ML estimates for possibly hypothetical materials

CaYScTiO6 (space group Pc), substitutional chlorine impurity at the oxygen site (Cl(O)), in the growth that favours it most by ML-r²SCAN with HSE06 band edges (remark: further charges may be stable) => formation energy with Fermi level in mid gap 0.60 eV